Estimates, from a fitted model

Columns: ML-estimated enthalpy of formation from the elements [eV/atom]; ML-estimated bulk modulus [gigapascals]; ML-estimated thermal conductivity κ [W/(m K)]; ML-estimated average volume per atom [Å³/atom]
C2/c BPSSi: -0.53 38.1 41.7 16.80
B6K2O23V2Zn8: -2.3 72 2.70 12.25
Pnma K2TlBr5: -1.3 13.2 0.460 34.1
Cs3P: -0.39 13.6 0.492 43.2
Fe4CO4: -1.3 144 3.50 10.38
Cl21CoCs6In4: -1.8 14.6 0.69 30.4
VAg2: 0.16 110 22.6 16.18
Y5Zn3: -0.35 53 7.2 25.7
Cl4Sn: -1.1 8.1 1.25 31.7
S7Sb4: -0.27 27.0 1.44 24.2
Br3Eu: -2.0 23.8 1.14 30.1
Br3Tm: -2.2 17.3 1.31 33.7
CsBrCO: -1.3 11.3 0.86 28.3
Li8GeS6: -1.3 38.9 3.01 17.03
Br4InLi: -1.3 13.9 0.87 30.2
GeHg3S5: -0.32 41.3 0.73 23.2
P6_3/mmc Ru4Sn: 0.04 244 16.8 14.81
NbO6PrSr2: -3.3 130 1.71 14.69
Cu12P4S13: -0.32 52 0.98 17.63
P6_3mc AgCdHO: -0.58 58 5.4 13.30
Ga3Re: -0.17 118 7.9 17.56
AlRu2Ti: -0.77 226 34.9 13.95
Ca6Cu16O: -0.25 77 53 16.65
Br6CrSb: -0.79 13.7 0.62 30.7